These calculated values have been blurred a little, so none is exact

α-aluminium oxide, complex formed by Al-site Ca and Al-site Ti (Ca_Al–Ti_Al) by approximate HSE → complex binding energy for Ca_Al′ + Ti_Al× ⇌ (Ca_Al-Ti_Al)′ (positive if bound) -0.17 eV
hexagonal gallium(III) nitride, complex formed by Ga-site Si and a F interstitial (Si_Ga–F_i) by approximate HSE (remark: Si_Ga–F_i(+2) can rearrange into a lower defect; F_i can rearrange into a lower defect) → complex binding energy for Fermi energy at the valence band edge (positive if bound) -0.46 eV
monoclinic zirconium oxide [P2_1/c], complex formed by Zr-site Ga and Zr-site Sc (Ga_Zr–Sc_Zr) by approximate HSE → complex binding energy for Ga_Zr′ + Sc_Zr′ ⇌ (Ga_Zr-Sc_Zr)′′ (positive if bound) -0.28 eV
alpha-quartz silicon dioxide [P3_221], complex formed by Si-site Ge and a vacancy on the O sublattice (Ge_Si–V_O) by approximate HSE → complex binding energy for Fermi energy at mid-gap (positive if bound) 1.38 eV
4H-silicon carbide [P6_3mc], complex formed by C-site Cl and a N interstitial (Cl_C–N_i) by approximate HSE (remark: Cl_C–N_i(+2) is lower with its parts further apart; N_i can rearrange into a lower defect) → complex binding energy for Fermi energy at the valence band edge (positive if bound) -1.84 eV
m-hafnium dioxide, complex formed by Hf-site Al and Hf-site In (Al_Hf–In_Hf) by approximate HSE (remark: the host may rearrange around Al_Hf–In_Hf(0)) → complex binding energy for neutral pair from neutral constituents (positive if bound) 1.71 eV
β-gallia, complex formed by Ga-site Mg and Ga-site Sn (Mg_Ga–Sn_Ga) by approximate HSE → complex binding energy for neutral pair from neutral constituents (positive if bound) 3.67 eV
diamond cubic Si [Fd-3m], As on Si's site next to Te on Si's site by approximate HSE → complex binding energy for neutral pair from neutral constituents (positive if bound) 0.82 eV